ML estimates for materials that may not exist (not calculations)

At the ML-r2SCAN+rVV10 level, HoAuSeS in P3m1 shows a ΔEf of -1.33 eV atom⁻¹.
At the ML-DFT-r2SCAN level, LiNpO2(VO4) in P-1 shows a ΔEf of -2.77 eV atom⁻¹.